Predictions of a model fitted to DFT for possibly hypothetical materials:

When glassy Ga₂₆Ge₂₂Se₅₂ (at.%) is calculated with ML-r²SCAN+rVV10 (remark: a learned potential made the glass), the Young's modulus is 38.2 GPa.
We ran ML-r²SCAN+rVV10 with HSE06 band edges on C2/m TaAs2(20-1) on F-43m InP(110) (remark: this method failed a lab check) and found that its electron barrier is 0.28 eV.
When BrFr₃I₃Rb in Amm2 is calculated with ML-r²SCAN+rVV10, the shear modulus is 4.15 GPa.
When H₄La₂Se in Cmmm is calculated with ML-B3LYP, the static dielectric constant is 15.2.
When the Ga_Pt–Pt_Ga double antisite in Ga₅Pt₂Sc₄ in P2/m (charge: 0) is calculated with ML-r²SCAN, the energy to exchange two nearby atoms is 0.71 eV.
We ran ML-r²SCAN+rVV10 on amorphous Si79P21 oxynitride with 8% N (remark: a learned potential made the glass) and found that its formation energy is -2.65 eV/atom.
We ran ML-r²SCAN on glassy Mg₉Sb₂₃Se₆₈ (at.%) (remark: a learned potential made the glass) and found that its static dielectric constant is 20.0.
When KEuI3 in Cmcm is calculated with ML-HSE, the predicted band gap is 3.23 eV.